Surrogate-model predictions

Ta2AlC (0001) (P6_3/mmc) with a CuAl2 (110) (I4/mcm) overlayer by surrogate r2SCAN+rVV10 → W_sep 4.12 J m⁻²
ZrH2 (101) (I4/mmm) with a TaN (10-10) (P-6m2) overlayer by surrogate r2SCAN+rVV10 → W_sep 2.51 J m⁻²
CaPdF6 (01-12) (R-3) with a TiRu (110) (Pm-3m) overlayer by surrogate r2SCAN+rVV10 (remark: this method failed a lab check: work of separation) → W_sep 4.43 J m⁻²
GaP (111)B (F-43m) with a LaGa2 (0001) (P6/mmm) overlayer by surrogate r2SCAN+rVV10 (remark: this method failed a lab check: work of separation) → W_sep 2.46 J m⁻²
NdSb (100) (Fm-3m) with a ZrMo2 (111) (Fd-3m) overlayer by surrogate r2SCAN+rVV10 → W_sep 2.57 J m⁻²
ZrTe (10-10) (P-6m2) with a LaMg2 (100) (Fd-3m) overlayer by surrogate r2SCAN+rVV10 → W_sep 1.29 J m⁻²
CoAl (111) (Pm-3m) with a NiGe (011) (Pnma) overlayer by surrogate r2SCAN+rVV10 → W_sep 3.62 J m⁻²
4H SiC (11-20) with a NbIr (101) (P4/mmm) overlayer by surrogate r2SCAN+rVV10 (remark: this method failed a lab check: work of separation) → W_sep 4.02 J m⁻²
Pm-3m CoGa(110) on Pnma SnSe(100) by surrogate r2SCAN+rVV10 (remark: this method failed a lab check: work of separation) → W_sep 0.99 J m⁻²
P21/c Ag2SiS3(10-1) on Cmcm InBr(110) by surrogate r2SCAN+rVV10 → W_sep 0.34 J m⁻²
Rb2TeCl6 (100) (Fm-3m) with a PdCu3 (100) (Pm-3m) overlayer by surrogate r2SCAN+rVV10 (remark: this method failed a lab check: work of separation) → W_sep 0.41 J m⁻²
TiO2 (110) (P4_2/mnm) with a La (111) (Fm-3m) overlayer by surrogate r2SCAN+rVV10 (remark: this method failed a lab check: work of separation) → W_sep 2.67 J m⁻²
Si3N4 (10-10) (P6_3/m) with a LaTaO4 (100) (P2_1/c) overlayer by surrogate r2SCAN+rVV10 → W_sep 2.47 J m⁻²
MgAl2O4 (111) (Fd-3m) with a SrHg (111) (Pm-3m) overlayer by surrogate r2SCAN+rVV10 (remark: this method failed a lab check: work of separation) → W_sep 2.59 J m⁻²
Al(001) on TiN(110) (rock salt structure) by surrogate r2SCAN+rVV10 (remark: this method has passed no lab check, and failed one on pairs that react) → W_sep 2.72 J m⁻²
Pm-3m LiTl(110) on Fm-3m Ar(111) by surrogate r2SCAN+rVV10 (remark: this method failed a lab check: work of separation) → W_sep 0.13 J m⁻²
Cmc21 Cs2Se3(010) on P4/nmm NdOBr(001) by surrogate r2SCAN+rVV10 → W_sep 0.21 J m⁻²
SrSnO3 (001) (Pnma) with a ZrRu (110) (Pm-3m) overlayer by surrogate r2SCAN+rVV10 (remark: this method failed a lab check: work of separation) → W_sep 3.65 J m⁻²
I4/mmm MoSi2(001) on I4/mmm SrGa4(112) by surrogate r2SCAN+rVV10 → W_sep 2.09 J m⁻²
Au (111)/rutile-type GeO2 (101) by surrogate r2SCAN+rVV10 (remark: this method failed a lab check: a work of adhesion's change between two substrates) → W_sep 0.75 J m⁻²
LaOCl (001) (P4/nmm) with a SrMg (110) (Pm-3m) overlayer by surrogate r2SCAN+rVV10 (remark: this method failed a lab check: work of separation) → W_sep 0.33 J m⁻²
PrH2 (111) (Fm-3m) with a ZrB12 (111) (Fm-3m) overlayer by surrogate r2SCAN+rVV10 → W_sep 3.06 J m⁻²
Cu2ZnSnS4 (100) (I-4) with a B (01-12) (R-3m) overlayer by surrogate r2SCAN+rVV10 → W_sep 2.31 J m⁻²
HfB2 (10-11) (P6/mmm) with an YH2 (110) (Fm-3m) overlayer by surrogate r2SCAN+rVV10 → W_sep 2.01 J m⁻²
YIr2 (100) (Fd-3m) with a Zr3Si (100) (P4_2/n) overlayer by surrogate r2SCAN+rVV10 → W_sep 4.45 J m⁻²
Hf2Si (211) (I4/mcm) with a LuMg (100) (Pm-3m) overlayer by surrogate r2SCAN+rVV10 → W_sep 2.7 J m⁻²
Pm-3m Pd3Sn(100) on Im-3m Na(110) by surrogate r2SCAN+rVV10 → W_sep 1.72 J m⁻²
Imma BaAg2(011) on P63/mmc Tm(0001) by surrogate r2SCAN+rVV10 → W_sep 1.65 J m⁻²
W2B (001) (I4/mcm) with a TaIr3 (100) (Pm-3m) overlayer by surrogate r2SCAN+rVV10 → W_sep 7.26 J m⁻²
VIr3 (100) (Pm-3m) with a Ta2Te3 (20-1) (C2/m) overlayer by surrogate r2SCAN+rVV10 → W_sep 1.84 J m⁻²
Cu2SiSe3 (010) (Cc) with a BN (110) (F-43m) overlayer by surrogate r2SCAN+rVV10 → W_sep 0.31 J m⁻²
ZnSnF6 (01-12) (R-3) with a HgIn (01-12) (R-3m) overlayer by surrogate r2SCAN+rVV10 (remark: this method failed a lab check: work of separation) → W_sep 0.53 J m⁻²